Values estimated by a neural network for possibly hypothetical materials (not calculations).

When NaPd4S4 (space group P-3m1) is calculated with ML-r²SCAN, the incompressibility is 48.5 GPa. When Fm-3m LuS(100) on top of P6_3/mmc Mg3BN3(10-10) is calculated with ML-r2SCAN+rVV10 with HSE06 band edges (remark: this method failed a lab check), the electron injection barrier is 0.18 eV. When Al2O3 with a TcOs overlayer is calculated with ML-r²SCAN (remark: a learned potential made the glass; this method failed a lab check), the effective workfunction Φ_eff is 4.39 eV. We ran ML-r2SCAN with HSE06 band edges on the GaN(0001)/LaGe interface (remark: this method failed a lab check) and found that its electron injection barrier is 0.58 eV. We ran ML-r2SCAN+rVV10 with HSE06 band edges on Cu(001) on ZrO2(001) (baddeleyite structure) and found that its electron injection barrier is 1.20 eV. We ran ML-r2SCAN+rVV10 on Bi2Mg9Te6 (space group I2_13) and found that its hole eff. mass is 0.99 m_e. When amorphous Al0.86Si0.08B0.06O1.54 is calculated with ML-r²SCAN (remark: a learned potential made the glass), the DC dielectric constant is 7.9. We ran ML-r2SCAN+rVV10 on bilayer HgBr (remark: this method failed a lab check) and found that its interlayer separation energy is 0.269 J/m^2. We ran ML-r2SCAN+rVV10 on amorphous MgOxNy (O:N = 60:40) (remark: a learned potential made the glass) and found that its elastic modulus is 111 GPa. When the I-42m NiSi3P4(102)/C2 BaTi2O5(10-1) interface is calculated with ML-r2SCAN+rVV10 with HSE06 band edges, the valence-band edge of NiSi3P4 above that of BaTi2O5 is 3.04 eV. We ran ML-r2SCAN+rVV10 on Be(0001) in contact with β-YF3-type YF3(001) (remark: this method failed a lab check) and found that its work of separation (WoS) is 0.58 J/m^2. When Fr6Li2MgSiS7 (space group I-42m) is calculated with ML-r2SCAN+rVV10, the hole eff. mass is 3.5 m_e. When the MnSiGeO6(110) surface (space group P4_2nm) is calculated with ML-r2SCAN+U, the specific surface energy is 1.19 J/m^2. When the Dy3CuSnS7(10-12) surface (space group P6_3) (from the bulk band edges) is calculated with ML-HSE (remark: 4f levels left out), the ionization potential is 5.97 eV. When the Sc2SnO(105) surface (space group I4_1/amd) is calculated with ML-r2SCAN+rVV10, the E_vac − E_F is 3.75 eV. We ran ML-HSE on the La2AlN3(10-1) surface (space group C2/c) (from the bulk band edges) and found that its ionization potential is 3.44 eV.